Properties predicted by machine learning:

Formula; Space group; System; Functional; Remark; Result
Mg2Pd8Ag; C2/m; -; ML-r2SCAN; -; mean linear CTE at 300 K 13.1 10⁻⁶/K
C18H28N4O2S2Ge; P-1; -; ML-r2SCAN+rVV10; -; hole effective mass mh* 10.8 m₀
Cs2In2Bi2O; C2/m; Bi_Cs–Cs_Bi double antisite, charge: 0; ML-r2SCAN; -; site-exchange energy for two neighboring atoms 2.52 eV
amorphous Ga23Te77; -; -; ML-r2SCAN+D3; a learned potential made the glass; predicted band gap excluding tail states 0.97 eV
Nb deposited on O-terminated diamond(110); -; -; ML-r2SCAN; -; interfacial energy σ -3.77 J/m^2
Sc5CBi2Sb; P4/mmm; Bi and Sc on each other's sites, charge: 0; ML-r2SCAN; -; site-exchange energy for two neighboring atoms 4.69 eV
Ag16InMg8Ga7F56; C2/m; -; ML-r2SCAN; -; predicted band gap 2.19 eV
NiYTe3; R-3m; -; ML-r2SCAN+rVV10; -; formation energy per atom -0.80 eV per atom
amorphous Al49W30Ta21 oxide; -; -; ML-r2SCAN+rVV10; a learned potential made the glass; Young's modulus of elasticity 73 GPa
Ta3C(0001) surface; R-3m; -; ML-BEEF-vdW, on RPBE's structures; -; H adsorption energy (BEEF-vdW) -1.06 eV
Nb2SiTe4; P21/c; interstitial Ru; ML-HSE06; further charges may be stable; ε(+1/0) − Ev 0.14 eV
Fr2KYBr6; Fm-3m; -; ML-HSE06; -; predicted band gap 5.57 eV
ZnTiTa2O8(3 2 1) surface; P2; -; ML-r2SCAN+rVV10; -; ionization potential 7.62 eV
lithium nitrate(11-20) surface; R-3c; -; ML-r2SCAN; -; ionization potential 7.47 eV
Cu3Ir on amorphous HfSiO4; -; -; ML-r2SCAN; a learned potential made the glass; W_sep (unrelaxed) 0.89 J/m^2
Pr3MgF4; P4/mmm; -; ML-r2SCAN; -; K0 71 GPa
MgCr3Se3S(0 0 1) surface; P2_1; from the bulk band edges; ML-r2SCAN; -; ionization potential 5.11 eV
Ca2TiO4; Pnma; Y-on-Ti substitution; ML-r2SCAN with HSE06 band edges; further charges may be stable; ε(0/−1) − Ev 1.85 eV
Sc4SiS2; P-4m2; -; ML-r2SCAN; -; ωp 2.39 eV
lanthanum oxyfluoride; P4/nmm; S-on-F substitution; ML-r2SCAN with HSE06 band edges; further charges may be stable; ε(0/−1) − Ev 1.66 eV
Pt6TiSb; P4/mmm; -; ML-r2SCAN; -; K0 225 GPa
PtCrTe4; P2/m; -; ML-r2SCAN+rVV10; -; G-modulus 20.8 GPa
Cmc21 BaMgF4(010) on Fd-3m ZnGa2O4(100); -; -; ML-r2SCAN+rVV10 with HSE06 band edges; -; barrier height for holes going from BaMgF4 to ZnGa2O4 -1.80 eV
InAl3Sb4; P-43m; -; ML-r2SCAN+rVV10; -; mean linear CTE at 300 K 4.8 10⁻⁶/K
melt-quenched amorphous TaInOxNy (Ta:In = 52:48, O:N = 55:45); -; -; ML-r2SCAN with HSE06's shift; "a learned potential made the glass; this method failed a lab check"; predicted optical gap E_opt from Tauc extrapolation 2.88 eV
UNiSb2; P4/nmm; neutral vacant Sb site, antimony-rich environment; ML-r2SCAN; -; energy of formation 1.75 eV
amorphous Si51Mg49 oxynitride with 38% N; -; -; ML-r2SCAN; a learned potential made the glass; formation energy per atom -2.18 eV per atom
Ba3Ta2VO9; P6_3mc; -; ML-r2SCAN; -; predicted band gap 0.91 eV
Sr3Fe2O5; Cmmm; -; ML-r2SCAN+U and HSE06; -; electronic part of the relative permittivity (εel) 4.37
CsAl4TlCd4Te12; C2; -; ML-r2SCAN and r2SCAN+rVV10; -; electronic part of the relative permittivity (εel) 7.42
Li6NI3; Ibca; S-on-N substitution; ML-HSE06; further charges may be stable; ε(+1/0) − Ev 3.43 eV
amorphous SiO2/HfO2 interface with 10.9×10¹⁴ actinium atoms per cm² added as an oxide layer; -; -; ML-r2SCAN; "a learned potential made the glass; this method failed a lab check; the HfO2 is largely crystalline"; shift in threshold voltage -0.599 V